amorphous Ga55Y23Al22 oxide
functional: an ML model of a learned potential
volumetric mass density: 4.26 g/cc

a-Sr–Si–Mg–O (20.9 at.% Sr, 13 at.% Si, 9.6 at.% Mg and 56.5 at.% O)
functional: an ML model of a learned potential
volumetric mass density: 3.71 g/cc

amorphous Si67Sc19Mg14 oxynitride with 15% N
functional: an ML model of a learned potential
volumetric mass density: 2.72 g/cc

amorphous Si41Mg35Y24 oxide
functional: an ML model of a learned potential
volumetric mass density: 3.39 g/cc